At the ML-r2SCAN level, a Ba3Pt gate electrode on a-ZrO2 (remark: a learned potential made the glass) shows an ideal work of separation with unrelaxed surfaces of 2.49 J m-2.
At the ML-HSE06 level, promethium replacing zinc (PmZn) in tetragonal zinc orthosilicate (Zn2SiO4) (space group I-42d, #122) (remark: further charges may be stable; 4f levels left out) shows an ε(+1/0) − Ev of 4.74 eV.
According to ML-r2SCAN, the (1 0 1) face of tetragonal Tl2SeBr2F4 (space group I4/m, #87) has an ionisation energy of 6.73 eV.
At the ML-r2SCAN level, tetragonal In4MgHf3 (space group P4/mmm, #123) shows a predicted energy band gap of 0.00 eV.